Estimates, from a fitted model

For each compound: ML-estimated heat conductivity [W m⁻¹ K⁻¹]; ML-estimated isotropic shear modulus [GPa]
KAlTe2 (space group #122) is 1.43 11
Pb0.08Sn0.92Cl2 is 0.66 10
RuY2 is 9.0 26
Sr3Y2Ga2Ru2O13 is 2.19 64
CrOSn is 11.5 40
SrB2I8 is 0.62 5.2
MgTeO4 is 18.1 90
Ca3Zn6Sn3As10 is 1.46 33
LiY0.13Lu0.87F4 is 3.95 35
Cs2IrAs2 is 1.00 11
NaPS2 is 1.94 11
K0.1Au0.9S is 0.96 11
Ti0.84Pt0.16 is 10.2 59
KBa2Cl5 is 1.14 12
LiY0.98Fe0.02F4 is 4.96 34
Mg2Fe is 18.9 32
CuHg3As2Cl3 is 0.59 14
TbBiO3 is 1.43 44